YIr(BO3)2 in R-3, No. 148 | ML-r2SCAN+rVV10 | ΔEf: -2.5 eV atom⁻¹